Estimates from a network trained on simulations for real and hypothetical materials (not simulated directly)

With ML-r2SCAN+rVV10 with HSE06 band edges, we obtain for β-TeO3(01-12) with a cubic SrTiO3(110) overlayer a valence band discontinuity ΔE_v (positive if higher in SrTiO3) of 1.31 eV.
With ML-r2SCAN+rVV10 with HSE06 band edges, we obtain for orthorhombic SrBi2Ta2O9(100) with a hexagonal ZnO(11-20) overlayer a valence band discontinuity ΔE_v (positive if higher in ZnO) of 0.39 eV.
Calculations on rhombohedral Sb2Te3(0001) with a zircon-type TaBO4(110) overlayer with ML-r2SCAN+rVV10 with HSE06 band edges yield a valence band discontinuity ΔE_v (positive if higher in TaBO4) of -4.59 eV.
With ML-r2SCAN+rVV10 with HSE06 band edges, we obtain for hexagonal InGaO3(10-10) with a hexagonal InN(10-10) overlayer, lattice match 2 a valence band discontinuity ΔE_v (positive if higher in InN) of 1.39 eV.